{"formula": "SiCuFe", "sg": "Cmcm, no. 63", "xc": "ML-DFT (r2SCAN)", "plasma frequency [eV]": 3.04}
{"formula": "Hf2MoFe3", "sg": "R-3m, no. 166", "xc": "ML-DFT (r2SCAN)", "plasma frequency [eV]": 3.13}
{"formula": "Sc3In5TaO14", "sg": "P321, no. 150", "xc": "ML-DFT (r2SCAN)", "plasma frequency [eV]": 1.90}
{"formula": "CaCoIrSi2", "sg": "Amm2", "xc": "ML-DFT (r2SCAN)", "plasma frequency [eV]": 3.76}
{"formula": "CaFAl3", "sg": "P6/mmm, no. 191", "xc": "ML-DFT (r2SCAN)", "plasma frequency [eV]": 5.40}
{"formula": "Ir2NbGa", "sg": "P4/mmm", "xc": "ML-DFT (r2SCAN)", "plasma frequency [eV]": 6.67}
{"formula": "La2Pd4AlSi3", "sg": "P-4m2", "xc": "ML-DFT (r2SCAN)", "plasma frequency [eV]": 4.31}
{"formula": "CuAu8Mg2", "sg": "Immm", "xc": "ML-DFT (r2SCAN)", "plasma frequency [eV]": 6.59}
{"formula": "SrPtRu2Ge2", "sg": "R3m, no. 160", "xc": "ML-DFT (r2SCAN)", "plasma frequency [eV]": 3.59}
{"formula": "ZrSnSi", "sg": "P4/nmm, no. 129", "xc": "ML-DFT (r2SCAN)", "plasma frequency [eV]": 4.42}
{"formula": "Nb9Ga2GeRh12", "sg": "P21/m, no. 11", "xc": "ML-DFT (r2SCAN)", "plasma frequency [eV]": 2.76}
{"formula": "Ti5V2N8", "sg": "P-1, no. 2", "xc": "ML-DFT (r2SCAN)", "r2SCAN plasma frequency [eV]": 2.53}